CaPd4Ga2Al (space group R-3m), (10-11) surface by ML-r2SCAN => surface energy γ 1.21 J m-2